Learned estimates of DFT results (not simulated directly).

[ML-r2SCAN] Ba2Fe2O5 (space group P4/mmm): phonon free energy at 200 K = 36.8 meV/atom
[ML-r²SCAN+rVV10] Cs2HgSiTe4 (space group P-1): phonon free energy at 200 K = -31.0 meV/atom
[ML-r2SCAN] Ag2F18GaMnTa2 (space group I-4): phonon free energy at 200 K = 30.2 meV/atom
[ML-r²SCAN+U] CuCo2(PO4)2 (space group P-1): phonon free energy at 200 K = 78.1 meV/atom